Surrogate-model predictions

monoclinic HfO2 (P21/c), In on the Hf sublattice adjacent to Nb at a site normally held by Hf by ML-predicted HSE06 → binding energy (positive if they attract) (In_Hf(-1) + Nb_Hf(0) → In_Hf–Nb_Hf(-1)) 0.07 eV